{"formula": "NbRuSi", "sg": "P63/mmc", "xc": "ML-r2SCAN meta-GGA", "resistivity times mean free path along worst axis [×10⁻¹⁶ Ω m²]": 14.9}
{"formula": "Mg₁₅CoCu₅Ni₃Pt₂₄", "sg": "Immm, orthorhombic", "xc": "ML-r2SCAN meta-GGA", "resistivity times mean free path along worst axis [×10⁻¹⁶ Ω m²]": 24.3}
{"formula": "Ba₂Ca₃Mg₂Al₃Rh₆", "sg": "R3̄m, rhombohedral", "xc": "ML-r2SCAN meta-GGA", "resistivity times mean free path along worst axis [×10⁻¹⁶ Ω m²]": 43.5}
{"formula": "Ca2AgPd4Sn3", "sg": "P-4m2", "xc": "ML-r2SCAN meta-GGA", "resistivity times mean free path along worst axis [×10⁻¹⁶ Ω m²]": 20.3}
{"formula": "CaMn₄Ga₈", "sg": "I4/mmm, tetragonal", "xc": "ML-r2SCAN meta-GGA", "resistivity times mean free path along worst axis [×10⁻¹⁶ Ω m²]": 25.7}
{"formula": "Ba₂MgRh₂Au₃", "sg": "Cm, monoclinic", "xc": "ML-r2SCAN meta-GGA", "resistivity times mean free path along worst axis [×10⁻¹⁶ Ω m²]": 47.7}
{"formula": "MgRu2Sn2", "sg": "P4/mbm", "xc": "ML-r2SCAN meta-GGA", "resistivity times mean free path along worst axis [×10⁻¹⁶ Ω m²]": 22.2}
{"formula": "Sr₃Hf₃Zn₃Ga₅Sn₄", "sg": "I4̄m2, tetragonal", "xc": "ML-r2SCAN meta-GGA", "resistivity times mean free path along worst axis [×10⁻¹⁶ Ω m²]": 86}
{"formula": "TiNb5Sn2", "sg": "P-4m2", "xc": "ML-r2SCAN meta-GGA", "resistivity times mean free path along worst axis [×10⁻¹⁶ Ω m²]": 12.7}
{"formula": "VSnAs₂", "sg": "P3̄m1, trigonal", "xc": "ML-r2SCAN meta-GGA", "resistivity times mean free path along worst axis [×10⁻¹⁶ Ω m²]": 46.4}
{"formula": "Pt2Te3", "sg": "P2/m", "xc": "ML-r²SCAN+rVV10", "resistivity times mean free path along worst axis [×10⁻¹⁶ Ω m²]": 35.5}
{"formula": "Y₅CdTc₁₂Ge₈", "sg": "Cmmm, orthorhombic", "xc": "ML-r2SCAN meta-GGA", "resistivity times mean free path along worst axis [×10⁻¹⁶ Ω m²]": 46.1}
{"formula": "CoZnSn", "sg": "Pnma, orthorhombic", "xc": "ML-r2SCAN meta-GGA", "resistivity times mean free path along worst axis [×10⁻¹⁶ Ω m²]": 32.8}
{"formula": "ZrZn₁₁W₈", "sg": "P1̄, triclinic", "xc": "ML-r2SCAN meta-GGA", "resistivity times mean free path along worst axis [×10⁻¹⁶ Ω m²]": 36.5}
{"formula": "Sr₂Pd₃Zn", "sg": "Fmmm, orthorhombic", "xc": "ML-r2SCAN meta-GGA", "resistivity times mean free path along worst axis [×10⁻¹⁶ Ω m²]": 26.0}
{"formula": "LaTiPt₂Zr", "sg": "I4̄m2, tetragonal", "xc": "ML-r2SCAN meta-GGA", "resistivity times mean free path along worst axis [×10⁻¹⁶ Ω m²]": 19.9}